{"formula": "β-(AlxGa1−x)2O3 (x = 0.25)–β-(AlxGa1−x)2O3 (x = 0.625) heterointerface, (−201) orientation, at the in-plane lattice constant of β-AlGaO3", "xc": "an ML model of a dielectric-dependent hybrid with spin–orbit coupling", "remark": "this method failed a lab check", "band offset VBM(β-Al0.5Ga1.5O3) − VBM(β-Al1.25Ga0.75O3) [eV]": 0.27}
{"formula": "BaCd2Sb2", "sg": "No. 141", "xc": "ML-DFT-r2SCAN", "formation energy [eV atom⁻¹]": -0.62}
{"formula": "K3Rb3Al2Fe3Sb6", "sg": "No. 44", "xc": "ML-r2SCAN+rVV10 and HSE06", "static k value": 11.8}
{"formula": "Sc7Y", "sg": "No. 225", "xc": "ML-DFT-r2SCAN", "rigidity modulus [GPa]": 27.4}
{"formula": "non-crystalline Ni59N41", "xc": "ML-DFT-r2SCAN", "remark": "a learned potential made the glass; the modulus is about 15% above a fully relaxed glass's", "elastic modulus [GPa]": 104}
{"formula": "Ti5Nb20Ga13Co2C7", "sg": "No. 123", "case": "pair of Ga_Co and Co_Ga antisite defects, charge: 0", "xc": "ML-DFT-r2SCAN", "formation energy of a close antisite pair [eV]": 0.67}
{"formula": "Mg2WMoO6", "sg": "No. 12", "xc": "ML-r2SCAN+U", "electron effective mass [mₑ]": 1.77}
{"formula": "Ba(BrO3)2", "sg": "No. 15", "case": "temperature: 300 K", "xc": "ML-DFT-r2SCAN", "isotope-pure lattice thermal conductivity (LTC) [W m⁻¹ K⁻¹]": 1.23}
{"formula": "ScMn4Te2S2", "sg": "I4/m", "xc": "ML-DFT-r2SCAN", "incompressibility [GPa]": 37.3}
{"formula": "NdPdSi", "sg": "No. 55", "xc": "ML-DFT-r2SCAN", "incompressibility [GPa]": 106}
{"formula": "BaTiO3–SrxPb1−xSnO3 (x = 0.5) heterointerface, (001) orientation, at the in-plane lattice constant of PbHfO3", "xc": "an ML model of a dielectric-dependent hybrid with spin–orbit coupling", "remark": "this method failed a lab check", "band offset VBM(BaTiO3) − VBM(Sr0.5Pb0.5SnO3) [eV]": 0.01}
{"formula": "Cu", "sg": "No. 225", "case": "isolated Ga solute atom", "xc": "ML-DFT-r2SCAN", "heat of solution with respect to the pure elemental solute [eV]": -0.45}